Surrogate-model predictions

monoclinic hafnium dioxide [P2_1/c], fluorine-iodine pair (F_i–I_O)
functional: ML-predicted HSE06
remark: shallow levels aren't counted
transition level above valence band (+4/+2): 0.73 eV

θ-Al2O3 [C2/m], La on Al's site next to Se on O's site
functional: ML-estimated HSE06
binding energy (positive if they attract) (La_Al(0) + Se_O(0) → La_Al–Se_O(0)): 0.25 eV

wurtzite GaN [P63mc], Si on N's site next to a vacancy of N
functional: ML-estimated HSE06
remark: shallow levels aren't counted
transition level above valence band (+3/+2): 0.11 eV

4H-silicon carbide, phosphorus-calcium pair (P_Si–Ca_Si)
functional: ML-predicted HSE06
remark: shallow levels aren't counted
transition level above valence band (0/-1): 1.07 eV